Calculated results with some random noise added

* m-zirconium(IV) oxide, Sc–Y defect pair (Sc_Zr–Y_Zr): approximate HSE06 hybrid DFT (remark: the host may rearrange around Sc_Zr–Y_Zr(0)) binding energy (positive if they attract) (Sc_Zr(0) + Y_Zr(0) → Sc_Zr–Y_Zr(0)) 0.96 eV
* zircon-type hafnium(IV) silicate, Al–B defect pair (Al_Si–B_Si): approximate HSE06 hybrid DFT (remark: Al_Si–B_Si can rearrange into a lower defect) binding energy (positive if they attract) (between neutral defects) 0.42 eV
* wurtzite gallium mononitride (space group P63mc), Cd–Sc defect pair (Cd_Ga–Sc_Ga): approximate HSE06 hybrid DFT binding energy (positive if they attract) (Cd_Ga(0) + Sc_Ga(0) → Cd_Ga–Sc_Ga(0)) 0.22 eV
* 4H-carborundum (space group P63mc), Sc–Ti defect pair (Sc_Si–Ti_Si): approximate HSE06 hybrid DFT binding energy (positive if they attract) (Sc_Si(-1) + Ti_Si(0) → Sc_Si–Ti_Si(-1)) 0.18 eV
* diamond-cubic germanium, In–In defect pair (In_Ge–In_Ge): approximate HSE06 hybrid DFT binding energy (positive if they attract) (In_Ge(-1) + In_Ge(-1) → In_Ge–In_Ge(-2)) -0.59 eV
* cubic gallium monoarsenide, Si–vacancy defect pair (Si_As–V_As): approximate HSE06 hybrid DFT (remark: v_As can rearrange into a lower defect) binding energy (positive if they attract) (Fermi level at mid-gap) 0.37 eV
* wurtzite beryllium monoxide, F–F defect pair (F_O–F_O): approximate HSE06 hybrid DFT binding energy (positive if they attract) (F_O(-1) + F_O(+1) → F_O–F_O(0)) 1.7 eV
* wurtzite aluminium nitride (space group P63mc), Ga–Li defect pair (Ga_Al–Li_Al): approximate HSE06 hybrid DFT binding energy (positive if they attract) (Ga_Al(0) + Li_Al(-1) → Ga_Al–Li_Al(-1)) 0.29 eV